## Ti8C4O3N (R-3m, #166), V_O× defect, oxygen-rich environment
ML-PBEsol results
ΔE_f: 4.96 eV

## Pd2RhCr (P4/mmm, #123), V_Pd× defect, palladium-rich environment
ML-r2SCAN results
ΔE_f: 1.69 eV

## TaAlY3Se7 (P63, #173), V_Y× defect, yttrium-rich environment
ML-r2SCAN results
ΔE_f: 3.22 eV

## Na6Si2O7 (P-1, #2), V_Na× defect, sodium-rich environment
ML-r2SCAN results
ΔE_f: 4.07 eV

## Cs3Bi7Se12 (Cm), neutral Bi vacancy, Bi-rich
ML-r2SCAN+rVV10 results
ΔE_f: 2.58 eV

## Ni5SrP3 (Cmcm, #63), V_Ni× defect, nickel-rich environment
ML-r2SCAN results
ΔE_f: 0.95 eV

## Mn2LiO4 (P4332, #212), V_O× defect, oxygen-rich environment
ML-r2SCAN results
ΔE_f: 3.56 eV

## CuZrSi2 (P4/nmm, #129), V_Cu× defect, copper-rich environment
ML-r2SCAN results
ΔE_f: 1.43 eV

## SnAu5Ba6 (Immm, #71), V_Ba× defect, barium-rich environment
ML-r2SCAN results
ΔE_f: 1.92 eV

## Li2MnSi2O6 (Fdd2), neutral O vacancy, O-rich
ML-r2SCAN+U results
ΔE_f: 5.83 eV

## Mo3Fe4O15 (R3, #146), V_O× defect, oxygen-rich environment
ML-r2SCAN+U results
ΔE_f: 3.09 eV

## Tc2CdO8 (P-3m1, #164), V_O× defect, oxygen-rich environment
ML-r2SCAN results
ΔE_f: 3.48 eV